Estimated by a model fitted to DFT

Formula & Method & Separation work [J/m2] \\
\hline
P6/mmm ZrB$_2$(0001) on a P4/mbm YB$_4$(100) substrate & ML-predicted r²SCAN+rVV10 & 3.21 \\